Estimates, from a fitted model

For each compound: ML-estimated bandgap [eV]; ML-estimated energy of formation [eV per atom]; ML-estimated bulk modulus [GPa]; ML-estimated thermal conductivity [W/(m K)]; ML-estimated fusion temperature [K]
C2/m Sr2CaO2Cl2: 5.73 -3.12 59 2.2 1571
LaZn2H7Pd: 1.77 -0.31 54 3.9 843
Cu4Zr3Se14: 0.99 -0.77 44.1 1.6 1131
BaZr0.94Fe0.06O3: 3.31 -3.59 155 5.2 2629
Pb3V2(SO4)4: 2.96 -1.69 43.1 1.4 1050
Nb2Li3CuSe12: 1.12 -0.73 31.5 1.5 984
Sr7As2Br4O10: 4.41 -2.68 56 1.5 1577
hexagonal Al0.95Mn0.05N (P63mc, no. 186): 5.09 -1.61 206 41 2526
B0.92Tl0.08N: 3.98 -1.12 125 19 1529
CsTl(SO4)2: 3.42 -1.53 24.5 1.6 854
Cd3Sb2S7: 1.97 -0.49 32.8 0.9 953
SrLa2CoS5: 1.40 -2.02 65 1.1 1711
Ni0.3Ca0.7O: 3.21 -2.65 123 6.1 2299
CsPb0.05Sn0.95I3: 1.27 -1.03 14.7 0.37 746
Zn2Te3S8: 1.81 -0.28 25.0 1.2 743
LaSrAsO: 1.55 -2.46 65 2.5 1980